These calculated values have been blurred a little, so none is exact.

The approximate r²SCAN with hybrid band edges result for the valence band offset (VBO, hole barrier) of amorphous Y0.9Si0.1O1.33N0.15 on GaN (remark: a learned potential made the glass) is about 0.1 eV.
Method: approximate r²SCAN with hybrid band edges; property: valence band offset (VBO, hole barrier); structure: the Zr0.6Nd0.4O1.8/GaN heterojunction (remark: a learned potential made the glass; 4f levels left out); value: 0.71 eV.
If approximate r²SCAN with HSE06 band edges is used for an Au2Pb/AlGaN2 (0001) Schottky junction (remark: this method failed its lab check), the resulting hole barrier height is 3.04 eV.
The approximate r²SCAN with hybrid band edges data give the valence band offset (VBO, hole barrier) for the Y0.8Si0.2O1.16N0.29/4H-SiC heterojunction (remark: a learned potential made the glass) as about 1.33 eV.
In the approximate r²SCAN with hybrid band edges description of amorphous Ga0.5Mg0.5O0.91N0.23 on 4H-SiC (remark: a learned potential made the glass), the valence band offset (VBO, hole barrier) is about 1.75 eV.
The short answer is that the approximate r²SCAN with HSE06 band edges hole barrier height for a PdGa/Ge (110) Schottky junction (remark: this method failed its lab check) is about 0.1 eV.
Estimated hole barrier height for a Cu3Al (100)/rhombohedral InSe (0001) stack (remark: this method failed a lab check: a barrier's change between two metals on one substrate) (approximate r²SCAN+rVV10 with HSE06 band edges): about 1.4 eV.
Turning to a CoPt3/3C-SiC (110) Schottky junction (remark: this method failed its lab check), the approximate r²SCAN with HSE06 band edges hole barrier height amounts to about 2.2 eV.
Evaluating the hole barrier height for a Sn (100)/LaBO3 (011) stack (remark: this method failed a lab check: a barrier's change between two metals on one substrate) with approximate r²SCAN+rVV10 with HSE06 band edges gives about 3.06 eV.
Using approximate r²SCAN with HSE06 band edges, we find that the hole barrier height for Ru on ZnSe(001) (remark: this method failed a lab check: a barrier's change between two contacts on one III–V crystal; this method failed a lab check: a barrier's change between two nitrides or other such compounds on Si or Ge) is about 0.45 eV.
